{"compound": "Se-S-As-Si glass (17 at.% S, 10 at.% As and 8 at.% Si, balance Se)", "method": "ML-r²SCAN+D3", "remark": "a learned potential made the glass", "ΔEf [eV atom⁻¹]": -0.07}
{"compound": "orthorhombic FeNi3", "space_group": "#63", "method": "ML-r2SCAN meta-GGA", "ħω_p [eV]": 6.25}
{"compound": "Sn(101)–MoSSe monolayer (Se side down) interface", "method": "ML-r²SCAN+rVV10", "unrelaxed W_sep [J/m²]": 0.39}
{"compound": "tetragonal Pd2Ni", "space_group": "#139", "system": "(105) surface plane", "method": "ML-r2SCAN meta-GGA", "electron work function [eV]": 4.77}
{"compound": "RhTe2–HfSe2 monolayer interface", "method": "ML-r²SCAN+rVV10 with HSE06 band edges", "remark": "this method failed a lab check", "Schottky barrier height for electrons [eV]": 0.33}
{"compound": "monoclinic Sn2Be2Sb3P", "space_group": "#5", "method": "ML-r2SCAN meta-GGA", "shear modulus μ [GPa]": 39.1}
{"compound": "tungsten aluminum silicon oxide glass (W0.57Al0.29Si0.14O2.425)", "method": "ML-r2SCAN meta-GGA", "remark": "a learned potential made the glass", "total dielectric constant (electronic + ionic)": 7.18}
{"compound": "triclinic Mo5VGdO15", "space_group": "#2", "method": "ML-r²SCAN+U and HSE06", "electronic contribution to the dielectric constant": 5.94}